Machine-learning estimates for known or invented materials (not calculations).

| Formula | Functional | Remark | Effective work function [eV] |
|---|---|---|---|
| Ru3Au/a-HfSiO4 gate stack | ML-r²SCAN | a learned potential made the glass; this method failed a lab check | 4.78 |